monolayer BiOI on Pd(111) was studied in ML-r2SCAN+rVV10 with HSE06 band edges (remark: this method failed a lab check), where its n-SBH equals -0.24 eV. CuNi3C(110) (Pm-3m) was studied in ML-RPBE, where its DFT-RPBE adsorption energy E_ads of N equals -0.30 eV. Within ML-r2SCAN with hybrid band edges, a film of Ti0.8Sc0.2O1.9 on 4H-SiC (remark: a learned potential made the glass; this method failed a lab check) is found to have an electron barrier height of -0.36 eV. Ta3K2S6 (P63/mcm) was studied in ML-r²SCAN, where its intraband plasma frequency equals 2.02 eV. Within ML-r²SCAN, a neutral missing Mo atom (V_Mo) in Al2Mo (Fm-3m) (Mo-rich limit) is found to have a defect formation enthalpy ΔH_f of 1.27 eV. Within ML-r²SCAN, Be7Ta9CaN16 (P3m1) is found to have a heat of formation of -1.25 eV per atom. W in contact with AlN(000-1) was studied in ML-r²SCAN, where its interfacial energy γ equals 3.38 J/m^2. Ru(0001) on Ti-ended Ti5Si3(0001) (Mn5Si3 structure) was studied in ML-r2SCAN+rVV10 (remark: this method failed a lab check), where its work of separation equals 4.52 J/m^2. GaReTaC (P63/mmc) was studied in ML-r²SCAN, where its heat of formation equals -0.20 eV per atom. Rh3ThAs2 (C2/m) was studied in ML-r²SCAN, where its heat of formation equals -0.94 eV per atom. Within ML-r2SCAN with HSE06 band edges, Mg replacing La (Mg_La) in Ti2La2O7 (Fd-3m) (in the growth regime where the defect forms most readily) (remark: further charges may be stable) is found to have a formation energy with the Fermi level at midgap of 0.65 eV. Within ML-HSE06, on the structure from r2SCAN+rVV10, ZnMgCsCl5 (C2/c) is found to have an ion-clamped dielectric constant from the HSE06 hybrid functional of 2.69. In2TeS2 (I41md) was studied in ML-G0W0 with spin-orbit coupling, where its estimated E_gap equals 2.91 eV. Within ML-r²SCAN, Ga2SbAsO8 (P1) is found to have an optical dielectric constant calculated with r2SCAN of 4.16. a-Ta0.46Si0.28Y0.26O1.63N0.31 was studied in ML-r²SCAN (remark: a learned potential made the glass), where its estimated electronic band gap taking tail states into account equals 3.15 eV. amorphous Y79P21 was studied in ML-r²SCAN (remark: a learned potential made the glass), where its energy of formation ΔE_f equals -0.57 eV per atom. Within ML-r²SCAN, Ru5V6 (Immm) is found to have an intraband plasma frequency of 3.94 eV. Within ML-HSE06+SOC, the junction between Si1−xGex (x = 0.875) and ZnS1−xSex (x = 0.8125) (substrate: Si0.375Ge0.625(001)) (remark: this method failed a lab check) is found to have a valence band offset of Si0.125Ge0.875 with respect to ZnS0.1875Se0.8125 of 1.50 eV. Within ML-r²SCAN, Co9La9Si5B9 (I4/m) is found to have a bulk modulus of 104 GPa. Within ML-r²SCAN, W6Tl3Er3LiO26 (P-1) (evaluated at temperature T = 300 K) is found to have an isotopically pure lattice thermal conductivity of 1.06 W/m-K. The (100) surface of TiRu2P3 (Pmn21) was studied in an ML model of the study of adsorption in HSE06 (starting from r2SCAN+rVV10's structures), where its E_ads of CO (HSE06) equals -1.71 eV. Within ML-r²SCAN, GaTb2Ge (Pm-3m) (remark: 4f levels left out) is found to have an estimated E_gap of 0.00 eV. SnKO2(010) (P21/c) (from the bulk band edges) was studied in ML-r²SCAN, where its ionization potential (IP) equals 3.93 eV. Within ML-HSE, BiRhFeO6 (P42nm) is found to have an estimated E_gap of 0.91 eV.